Estimates for ideal, clean interfaces

Compound; Functional; Remark; Work of separation W_sep [J/m^2]
Imma Ca3GeO(011) on P-3m1 SnSe2(0001); estimated r2SCAN+rVV10; -; 1.67
cubic LuS (100)/tetragonal SrO2 (001); estimated r2SCAN+rVV10; this method failed a lab check: work of separation; 2.93
Ni (111) coating on MgTiO3 (10−14) (ilmenite type); estimated r2SCAN+rVV10; this method failed a lab check: a work of adhesion's change between two substrates; 1.28
Rh (111) coating on NaCl (110) (rock salt type); estimated r2SCAN+rVV10; this method failed a lab check: a work of adhesion's change between two substrates; 0.61
orthorhombic LaRh (010)/rhombohedral MoB2 (01-12); estimated r2SCAN+rVV10; -; 2.37
RuAl(110) on ScN(001) (rock salt structure); estimated r2SCAN+rVV10; this method failed its lab check; 1.77
TiSi2 (001) [Fddd]/cubic CuBr (100); estimated r2SCAN+rVV10; this method failed a lab check: work of separation; 1.33
orthorhombic Ca2Ge (001)/hexagonal AlN (10-10); estimated r2SCAN+rVV10; -; 1.64
hexagonal TaB2 (10-12)/cubic Mo3Si (100); estimated r2SCAN+rVV10; -; 4.19
tetragonal CoSn2 (101)/orthorhombic NiSi (001); estimated r2SCAN+rVV10; -; 1.92
F-43m AlP(100) on R-3m NaInS2(10-14); estimated r2SCAN+rVV10; -; 1.07
hexagonal MoC (11-20)/cubic Pb (111); estimated r2SCAN+rVV10; -; 2.03
orthorhombic W2C (101)/hexagonal MoTe2 (0001); estimated r2SCAN+rVV10; this method failed a lab check: work of separation; 1.48
F-43m VFeSb(100) on Fm-3m LiH(100); estimated r2SCAN+rVV10; -; 1.24
hexagonal WC (10-10)/cubic Si (100); estimated r2SCAN+rVV10; this method failed a lab check: work of separation; 3.32
orthorhombic GeS (100)/cubic Cs2SnCl6 (111); estimated r2SCAN+rVV10; -; 0.27